formula  method  remark  electron barrier [eV]
aluminum (100) (Fm3̄m) on top of silica (001) (I4̄2d)  ML-r²SCAN+rVV10 with HSE06 band edges  this method failed a lab check  2.81
Pm-3m CoAl(110) on Pm-3m BaZrO3(110), fit 2  ML-r²SCAN+rVV10 with HSE06 band edges  this method failed a lab check  0.77